A fitted model's guesses for possibly hypothetical materials (not first-principles results):

| Crystal | Method | Remark | Work per unit area to separate the interface into two free surfaces [J/m2] |
|---|---|---|---|
| CuAu-type NbIr(110)/orthorhombic V₃B₄(001) junction, coincidence cell 2 | ML-r2SCAN+rVV10 | this method failed a lab check | 5.2 |
| bcc Ti(110)/tetragonal CuGaS₂(101) junction | ML-r2SCAN+rVV10 | this method failed a lab check | 3.1 |
| tetragonal HfH₂(101)/hexagonal NiSb(10-10) junction | ML-r2SCAN+rVV10 | this method failed a lab check | 1.5 |
| monoclinic In₂Ge₂O₇(110)/trigonal Te(10-10) junction | ML-r2SCAN+rVV10 | this method failed a lab check | 0.4 |